Rough figures, taken from calculations and perturbed at random.

Property: band offset shift (Si0.5Ge0.5 − Ge); system: Pb substituting for Ge or Si at the interface between Si0.5Ge0.5 and the Ge(001) substrate (areal density 1.55 × 10¹⁴ cm⁻²) (remark: the alloy is an ordered stand-in); approximate hybrid DFT (HSE06) value: 0.01 eV.
According to approximate hybrid DFT (HSE06), the energy of transfer from bulk Si0.75Ge0.25 to bulk silicon for Al_Ge or Al_Si at the interface between Si and the Si0.75Ge0.25(001) substrate (areal density 1.66 × 10¹⁴ cm⁻²) (remark: the alloy is an ordered stand-in) equals 0.18 eV.
For the relative energy when substituting for Si in the bulk-like region of Si (main interface site = 0) for substitutional Mg on the Si site at the GaP/Si(001) interface (areal density 1.69 × 10¹⁴ cm⁻²), the approximate hybrid DFT (HSE06) value is about 1.51 eV.
Going by approximate PBE0, the (1+/0) donor level above the valence band for Si on Zr's site next to interstitial F in monoclinic ZrO2 (P21/c) (remark: Si_Zr–F_i(+1) can rearrange into a lower defect; the host may rearrange around Si_Zr–F_i(0); Si_Zr–F_i can rearrange into a lower defect; the host may rearrange around Si_Zr–F_i(+1)) should be about 0.57 eV.
Evaluating the Schottky barrier height for holes for RhSi on AlN(0001) (remark: this method failed its lab check) with approximate r2SCAN with HSE06 band edges gives 2.7 eV.
Going by approximate hybrid DFT (HSE06), the 3D migration barrier for La(i) migration in GaAs (+3 charge state) should be 1.93 eV.
When the crystalline MoV–HfO2 interface, with 4.5 interfacial O atoms per nm² (remark: a learned potential made the glass) is treated with approximate DFT (r2SCAN), the unrelaxed work of separation is about 3.06 J m-2.
We report the approximate DFT (r2SCAN) 3D migration barrier for diffusion of the Nb(Ta)-V(Ta) complex in rock-salt TaC as about 5.5 eV.
For reference, the approximate DFT (r2SCAN) migration barrier in the (0 0 1) plane for diffusion of the O(S)-V(S) complex in bulk 2H-MoS2 (neutral) (remark: At the highest saddle the closed shell isn't the lowest electronic state; If the spin changes on the way, to 2 unpaired electrons, the barrier in r2SCAN could be as low as 2.74 eV; If the spin changes on the way, to 2 unpaired electrons, the barrier in HSE06 could be as low as 2.54 eV) is about 2.90 eV.
The 3D migration barrier for diffusion of the Re(Mo)-V(Mo) complex in Mo, according to approximate DFT (r2SCAN), is 2.0 eV.
As for a Fe–O defect pair (Fe(Ga)–O(N)) in GaN, the (1+/0) donor level above the valence band with approximate hybrid DFT (HSE06) comes out at 1.8 eV.
For a system consisting of F on O's site next to N on O's site in MgO (Fm-3m) (remark: F_O–N_O(+4) may not be converged), the approximate hybrid DFT (HSE06) (4+/2+) transition level above the valence band is about 0.01 eV.
